Machine-learning estimates, not calculations

[ML-predicted HSE06] wurtzite GaN in P63mc, Si on the N sublattice as a nearest neighbour of one O atom in place of a host N atom (remark: shallow levels aren't counted): transition level above valence band (+1/0) = 1.08 eV
[ML-predicted HSE06] monoclinic HfO2, W_Hf substitution beside Be in place of one Hf atom: binding energy for all-neutral constituents = 4.89 eV
[ML-estimated HSE06] ZB InP, Ga_P-Sn_In pair (remark: shallow levels aren't counted): thermodynamic charge transition level (0/-1) from the valence band = 0.81 eV
[ML-estimated HSE06] alpha-quartz SiO2 in P3221, substitutional Sb on the Si site in the first coordination shell of Sn at a site normally held by Si: binding energy (positive if they attract) (Sb_Si(-1) + Sn_Si(0) → Sb_Si–Sn_Si(-1)) = 0.6 eV
[surrogate r2SCAN] zinc-blende GaP, Co(i)^0: migration energy = 0.39 eV
[ML-predicted HSE06] 2H-WSe2 in P63/mmc, Sc_W-K_i complex (remark: shallow levels aren't counted): ε(0/-1) referenced to the valence band edge = 0.33 eV
[ML-HSE06] HfZrO4 in Pc, V_Zr vacancy next to an O interstitial, an ordered alloy: neutral binding energy = 2.2 eV
[surrogate HSE06] crystalline InGaZnO4, with Ga and Zn ordered in rows, Sn substituting for In paired with substitutional B on the Ga site at nearest-neighbour distance: pair binding energy (B_Ga(0) + Sn_In(+1) → B_Ga–Sn_In(+1)) = 0 eV